Properties predicted by machine learning for materials that may not exist (not calculations)

[ML-r²SCAN] CrPd12Ga3 (P4/mmm): spin polarization P of the electric current = -5 %